Predictions of a model fitted to DFT for possibly hypothetical materials (not simulated directly).

| compound | space group | case | method | remark | result |
|---|---|---|---|---|---|
| AlP0.4375As0.5625/In0.0625Al0.5625Ga0.375As0.3125P0.6875 heterojunction, (001) orientation, at the in-plane lattice constant of GaAs | - | - | ML-HSE06+SOC | this method failed a lab check | hole barrier from the first layer into the second -0.2 eV |
| C7H12Li2O11S | P-1 | - | ML-r2SCAN+rVV10 | - | hole mass 11 m_e |
| Ta (110) coating on C-terminated W2C (110) | - | - | ML-r2SCAN+rVV10 | this method failed a lab check | work of separation 4.7 J/m² |
| SrBaSi | F-43m | temperature: 300 | ML-r2SCAN+rVV10 | - | mean lattice thermal conductivity with one isotope of each element at 300 K by the Boltzmann equation in r2SCAN 4 W/(m K) |
| MoO3 | Pna21 | F dopant on an O site | ML-HSE | further charges may be stable | transition level above valence band (+1/0) 2.8 eV |
| Sc5Se3 | Pnma | - | ML-r²SCAN | - | plasma frequency 1.6 eV |
| HfO2-doped ZnO glass (18 mol% HfO2) | - | - | ML-r2SCAN+rVV10 | a learned potential made the glass | Young's modulus 98 GPa |
| Tl4TiO4 | P21/m | - | ML-r²SCAN | - | hole mass 1.5 m_e |
| Al0.5625In0.4375As/In0.5625Al0.1875Ga0.25As heterojunction, (001) orientation, at the in-plane lattice constant of InP | - | - | ML-HSE06+SOC | this method failed a lab check | electron barrier from the first layer into the second -0.4 eV |
| Na2SnO2 | P-1 | Ni on O's site | ML-r2SCAN with HSE06 band edges | further charges may be stable | transition level above valence band (+1/0) 0.7 eV |
| Cs4HfTe8Pt4 | P-1 | - | ML-r2SCAN+rVV10 | - | shear modulus 10 GPa |
| Ta12Ni19Ga | P-1 | - | ML-r2SCAN+rVV10 | - | bulk modulus 240 GPa |
| ZnCO3 | R-3c | - | ML-r2SCAN+rVV10 | - | formation energy -1.6 eV per atom |
| Nb3SI6Br | P3 | - | ML-r2SCAN+rVV10 | - | predicted band gap 0.8 eV |
| ZrAgCsS3 | Cmcm | - | ML-r²SCAN | - | electronic permittivity by r2SCAN 6.7 |
| Fm-3m CaO(100) on P63/mmc CuAlO2(10-10) | - | - | ML-r2SCAN+rVV10 with HSE06 band edges | - | valence offset (film less substrate) 0.1 eV |
| Fddd RuGa2 (111) on top of F-43m InSb (110) | - | - | ML-r2SCAN+rVV10 | this method failed a lab check | work of separation 1.5 J/m² |
| Mg0.9375Hg0.0625S/Ga0.5625In0.4375P heterojunction, (001) orientation, at the in-plane lattice constant of In0.25Al0.75Sb | - | - | ML-HSE06+SOC | this method failed a lab check | electron barrier from the first layer into the second -0.5 eV |
| Sn4O5F6 | P-3 | - | ML-HSE | - | predicted band gap 3.6 eV |
| SnMnK2Te4 | P-1 | - | ML-r²SCAN | without LO-TO splitting | highest zone-center phonon 214 cm⁻¹ |
| In2TeSe2 | I41md | - | ML-r²SCAN | - | static dielectric constant 9 |
| C2/m TaAs2 (100)/Pm-3m SrMnO3 (111) contact | - | - | ML-r2SCAN+rVV10 with HSE06 band edges | this method failed a lab check | electron barrier 0.2 eV |
| SnCrIr2 | I4/mmm | - | ML-r²SCAN | - | shear modulus 103 GPa |
| Mo (110) coating on MgSiN2 (100) | - | - | ML-r2SCAN+rVV10 with HSE06 band edges | - | electron barrier 2.8 eV |
| Er2GaSe | Cmcm | (100) surface | ML-r2SCAN+rVV10 | - | work function 3.4 eV |
| Sb4As3Se | Pm | - | ML-HSE | - | predicted band gap 0.0 eV |
| Y3MgSi5SnSb | Amm2 | - | ML-r²SCAN | - | plasma frequency 3.9 eV |
| Ca2H3Br | P-3m1 | (0001) surface | ML-r²SCAN | - | surface energy 0.4 J/m² |
| OsPbYb2O6 | C2/m | - | ML-r²SCAN | - | formation energy -2.3 eV per atom |
| Fm-3m Ir(111) on Pnma LaYO3(001), fit 3 | - | - | ML-r2SCAN+rVV10 with HSE06 band edges | this method failed a lab check | electron barrier 3.6 eV |
| bilayer CuBr2 | - | - | ML-r2SCAN+rVV10 | this method failed a lab check | work of separation 0.22 J/m² |
| AlSc | Pm-3m | Al_Sc + Sc_Al antisite pair, charge: 0 | ML-r²SCAN | - | energy to exchange two nearby atoms 1.8 eV |